| Crystal | Space group | Functional | Hole effective mass m_p* [mₑ] |
|---|---|---|---|
| C7H3N2O6Cs | No. 15 | ML-r²SCAN+rVV10 | 11.1 |